Properties predicted by machine learning for known or invented materials:

1. Hf1 K1 Re1 Se4 [P21/m]: ML-r2SCAN+rVV10 enthalpy of formation -1.07 eV per atom
2. Ba6Zn2SiO10 [Fm-3m], temperature: 300: ML-r2SCAN meta-GGA average LTC at 300 K excluding isotope scattering, from r2SCAN Boltzmann transport calculations 1.45 W/(m·K)
3. As3 Rh2 Te9 [P21/c]: ML-r2SCAN+rVV10 G 19.9 GPa
4. EuSi2/Ge (111) contact: ML-r2SCAN with HSE06 band edges (remark: this method failed a lab check) E_c − E_F at the interface 0.54 eV
5. Ga1 K1 Na2 O3 [Pnma], (100)-oriented surface: ML-r2SCAN meta-GGA surface energy per unit area 0.75 J m-2
6. Na (110) on a HfSiO4 (101) (zircon structure) substrate: ML-r2SCAN+rVV10 (remark: this method failed a lab check) work of interfacial separation per unit area 1.07 J m-2
7. Ba3 N3 O1 P1 [P213]: ML-r2SCAN meta-GGA K_0 67 GPa
8. Sr4Ca3In8AgSn3Ge [P4mm]: ML-r2SCAN meta-GGA estimated band gap E_g 0.00 eV
9. S4 Sr1 Y3 [Pm-3m]: ML-r2SCAN+rVV10 bare plasma frequency ω_pl 5.77 eV
10. C2 Ir1 La1 [Cc]: ML-r2SCAN meta-GGA estimated band gap E_g 0.00 eV
11. Tl (0001) contact to ML WSSe (S side down): ML-r2SCAN+rVV10 with HSE06 band edges (remark: this method failed a lab check) E_c − E_F at the interface 0.21 eV
12. Ca4 Ge1 Rh5 [P4/mmm]: ML-r2SCAN meta-GGA estimated band gap E_g 0.00 eV
13. Gd2InH9S3O6 [P4mm]: ML-SCAN enthalpy of formation -1.54 eV per atom
14. amorphous S0.47Ge0.36Sb0.17: ML-r2SCAN+D3 (remark: a learned potential made the glass) estimated energy gap excluding band tails 1.46 eV
15. As2 Cd1 Eu2 [Cmc21]: ML-r2SCAN meta-GGA K_0 45.8 GPa
16. Au3 Tb2 Te1 [P4mm]: ML-r2SCAN meta-GGA G 30.5 GPa
17. Au2 Cu1 In3 O12 Ra6 [P1], temperature: 300: ML-r2SCAN meta-GGA average LTC at 300 K excluding isotope scattering, from r2SCAN Boltzmann transport calculations 1.19 W/(m·K)
18. H3 Rh2 [R-3c], (10-11)-oriented surface: ML-RPBE *OH adsorption energy ΔE from RPBE 0.32 eV
19. Br1 Nd3 O8 Si2 [Pnma], absolute temperature 300 K: ML-r2SCAN meta-GGA κ_L (isotopically pure) 2.12 W/(m·K)
20. Ag8 Li2 Mg5 Pb5 Se20 [I-4], (001)-oriented surface: ML-r2SCAN+rVV10 IP 5.53 eV
21. amorphous Hf74Zr17Co5Ti4 oxide: ML-r2SCAN meta-GGA (remark: a learned potential made the glass) ε_s 20.3
22. Au3 Bi6 Li7 [I-43d]: ML-r2SCAN meta-GGA bare plasma frequency ω_pl 3.38 eV
23. Ir(001) on C(001) (diamond structure): ML-r2SCAN+rVV10 with HSE06 band edges E_c − E_F at the interface 4.47 eV
24. ordered Cs0.5K0.5SbAsPS6 [P21]: ML-r2SCAN meta-GGA low-frequency dielectric constant 11.4
25. Sc3Sr on amorphous Al2O3: ML-r2SCAN meta-GGA (remark: a learned potential made the glass) ideal work of separation with unrelaxed surfaces 3.40 J m-2
26. Ge3 Sc4 [R-3m]: ML-r2SCAN meta-GGA bare plasma frequency ω_pl 1.50 eV
27. amorphous hafnium strontium oxynitride (Hf0.59Sr0.41O1.079N0.341): ML-r2SCAN+rVV10 (remark: a learned potential made the glass) Young modulus 94 GPa
28. Ag4 Mg5 Sn1 [P4/mmm]: ML-r2SCAN meta-GGA G 20.1 GPa
29. C3 In1 N5 [Pmmn]: ML-r2SCAN+rVV10 estimated band gap E_g 2.07 eV
30. ordered Ga0.25Al0.75N [Pm], P_{N}: ML-r2SCAN with HSE06 band edges (remark: further charges may be stable) E(+1/0) - E_VBM 0.98 eV
31. CaMg2As2 [P-3m1], (10-12) surface, from the bulk band edges: ML-r2SCAN+rVV10 IP 4.13 eV
32. amorphous strontium gallium oxynitride (Sr0.53Ga0.47O0.683N0.368): an ML model of a learned potential dens. 4.39 g/cm^3